Surrogate-model predictions

| crystal | method | remark | W_sep [J/m2] |
|---|---|---|---|
| chrome carbide (001)/yttrium oxyfluoride (0001) interface | ML-estimated r2SCAN+rVV10 | this method failed a lab check: work of separation | 0.7 |
| P-3m1 Ag2F(10-10) on Fm-3m Co2FeAl(110) | ML-estimated r2SCAN+rVV10 | - | 2.1 |